Estimates, from a fitted model

For each compound: ML-estimated enthalpy of formation [eV/atom]; ML-estimated melting point [K]
B$_2$Cr$_3$, -0.38 2200
As$_3$Co$_8$Sn$_4$, -0.18 1200
K$_2$Si$_3$, -0.13 970
Cs2F6Ni, -2.35 740
La$_2$Pt$_7$, -0.80 2200
TiGaCaO4F, -3.11 1600
TiBr, -1.08 1300
Ca$_5$Ga$_3$, -0.42 1100
Cs2TlCeCl6, -2.23 980
HgH (mercury monohydride), 0.18 350
N$_{19}$Nd$_{14}$, -1.36 1800
RbSb$_3$, -0.23 700
MgS$_6$Ta$_2$, -1.20 1500
Ir$_{0.89}$Co$_{0.11}$O$_2$, -0.88 1700
TaLaGeO6, -2.98 2000
Ga$_{0.9}$Cd$_{0.1}$, -0.03 400
Cl$_3$O$_9$Sc, -0.69 530
GdK$_2$NaSe$_3$, -1.63 1200
Br$_7$GaS, -0.50 370
F$_8$NbY, -3.65 750
Ba3HoGe6SbAs6, -0.67 1300
Br$_7$Cs$_3$Mn$_2$, -1.71 850
Si$_3$Te$_5$, -0.17 730
K$_2$TiBr$_6$ (potassium hexabromotitanate), -1.70 810
AuI$_3$ (gold triiodide) (space group P2$_1$/c), -0.06 500
CuH$_5$C$_5$BrN$_3$O, -0.10 520
LuPt$_2$ (space group I4/mmm), -1.01 2400
LiYNi3O5, -2.06 2000
HNaSe, -0.70 600
CoN$_{0.8372}$O$_{0.0728}$, -0.03 1400
AsCd$_3$SbSe$_4$, -0.45 970
V2Pb8O13, -1.60 1100